Formula & Symmetry & Functional & Optical dielectric constant \\
\hline
MnAs$_{2}$O$_{4}$ & P4$_{2}$/mbc & ML-r²SCAN+U and HSE06 & 3.61 \\
ordered Mg$_{0.4375}$Hg$_{0.0625}$Zn$_{0.5}$SiAs$_{2}$ & I-4 & ML-DFT (r2SCAN) & 10.4 \\
lanthanum mercury oxide (La$_{2}$HgO$_{4}$) & P-3m1 & ML-DFT (PBEsol) & 4.55 \\
ScAg$_{3}$Te$_{2}$Se & I-4m2 & ML-DFT (r2SCAN) & 8.7 \\
lanthanum lutetium scandium telluride (LaLu$_{2}$ScTe$_{6}$) & Cmc2$_{1}$ & ML-DFT (r2SCAN) & 8.8 \\
ZrBe$_{7}$ZnGe$_{7}$Sb$_{4}$As$_{12}$ & C2 & ML-r²SCAN and r²SCAN+rVV10 & 13.0 \\
BaCaFeP$_{2}$O$_{8}$ & P2$_{1}$/c & ML-hybrid DFT (HSE06) & 2.84 \\
copper titanium oxide (CuTiO$_{3}$) & Cm & ML-r²SCAN+U and HSE06 & 5.26 \\